# Learned estimates of DFT results for possibly hypothetical materials

Compound, Symmetry, Functional, Result
intermetallic Y2Pd3ZnNa4, "P-4m2, #115", ML-r2SCAN, intraband plasma frequency 3.96 eV
intermetallic YAu4In15, "P4/mmm, #123", ML-r2SCAN, intraband plasma frequency 5.52 eV
Ni15Cu2Hf2Ge4O, "P-42_1m, #113", ML-r2SCAN, intraband plasma frequency 2.49 eV
calcium iridium zinc germanide (Ca2Ir2ZnGe3), "Pm, #6", ML-r2SCAN, intraband plasma frequency 4.11 eV
intermetallic Sc2NiIn, "Amm2, #38", ML-r2SCAN, intraband plasma frequency 3.57 eV
intermetallic Hf4ZrZn3, "P4/mmm, #123", ML-r2SCAN, intraband plasma frequency 2.84 eV
intermetallic MnPtZn3, "Cmcm, #63", ML-r2SCAN, intraband plasma frequency 4.37 eV
Ti8CuN4S8, "Pmm2, #25", ML-r2SCAN, unscreened plasma frequency ωp from the r²SCAN functional 2.33 eV